These calculated values have been blurred a little, so none is exact.

The E_c(Al0.375Ga0.625As0.8125Sb0.1875) - E_c(In0.25Al0.75As) that approximate HSE06+SOC assigns to the In0.25Al0.75As/Al0.375Ga0.625As0.8125Sb0.1875 heterojunction, pseudomorphic on In0.25Al0.75As(001) is about -0.10 eV.
[approximate r²SCAN] The energy barrier for three-dimensional migration for vacancy-mediated P diffusion on the Ge sublattice in diamond-cubic Ge (q=-1) (remark: At the lowest form or the saddle a carrier is only weakly bound, and spreads over much of the supercell) is 0.89 eV.
For the work of separation with slabs frozen at the interface geometry for Mo3Zn on amorphous ZrO2 (remark: a learned potential made the glass), the approximate r²SCAN value is 2.66 J/m2.
Property: E_c(Sb2TeSe2) - E_c(As2Te3); system: Sb2TeSe2(0001) (R3m) on an As2Te3(001) (C2/m) substrate; approximate r2SCAN+rVV10 with HSE06 band edges value: about -0.3 eV.
Going by approximate HSE06, the (+3/+5) CTL above the VBM for a nearest-neighbor N_O–C_O pair in ferroelectric orthorhombic HfO2 (remark: C_O–N_O(+5) may not be converged) should be about 2.1 eV.
For a nearest-neighbor Sr_Hf–Sc_Hf pair in o-HfO2 (Pca21, No. 29), the E_b for Sc_Hf^{×} + Sr_Hf^{×} → (Sc_Hf–Sr_Hf)^{×} (> 0 is attractive) at the approximate PBE0 level of theory is 0.7 eV.
In this work, the (0/+1) CTL above the VBM for a nearest-neighbor P_N–Be_Ga pair in wurtzite GaN (P63mc, No. 186) (remark: Be_Ga–P_N can rearrange into a lower defect) at the approximate r²SCAN level is -0.02 eV.
According to approximate r²SCAN, the strongest segregation energy for Hg dissolved in Au at 650 K equals -0.03 eV.
If approximate HSE06 is used for a nearest-neighbor Cu_i–Ga_Al pair in alpha-Al2O3 (R-3c, No. 167), the resulting E_b for Ga_Al^{×} + Cu_i^{••} → (Ga_Al–Cu_i)^{••} (> 0 is attractive) is -0.2 eV.
For vacancy-mediated Ga diffusion on the Sn sublattice in rutile SnO2 (q=-5) (remark: r2SCAN's barrier changed by -0.32 eV from the smaller supercell to the larger, so it may not be converged in the cell's size; The guest and the vacancy have formal charges of one sign, so they may repel, and be kept together only by the definition), we find the approximate r²SCAN energy of the highest saddle point for an impurity jump to be about 1.99 eV.
What does approximate HSE06 give for the E_b for C_O^{×} + Ge_Al^{•} → (C_O–Ge_Al)^{•} (> 0 is attractive) of a nearest-neighbor Ge_Al–C_O pair in corundum (Al2O3)? 0.71 eV.
For a Σ7(123) grain boundary in W with O in hole 1, approximate LDA (VASP, on a learned potential's structure) gives the mean segregation energy ΔE_seg per point defect as about -2.9 eV.
Based on approximate r²SCAN, the (-1/0) CTL above the VBM for Ti on Hf's site next to a vacancy of Hf in monoclinic HfO2 (P21/c) (remark: the host may rearrange around Ti_Hf–v_Hf(0); the host may rearrange around Ti_Hf–v_Hf(-1); Ti_Hf–v_Hf can rearrange into a lower defect) is estimated at 0.96 eV.
In the approximate HSE06 description of a nearest-neighbor Si_Ge–P_Ge pair in Ge-I, the E_b for Fermi level at the valence band maximum (> 0 is attractive) is about 0.1 eV.
System: Zn in place of Ge or Si at the interface of Ge on Si(111) (1.95×10¹⁴ per cm²); functional: approximate HSE06; E(Ge site, interior of Ge) − E(main interface site): -0.1 eV.
Question: For a Σ7(123) grain boundary in Mo with its tight atom taken out, in a 2-fold cell, what is the mean segregation energy ΔE_seg per point defect in approximate HSE06 (Ansatz, on a learned potential's structure, coarse mesh)? Answer: about -2.26 eV.
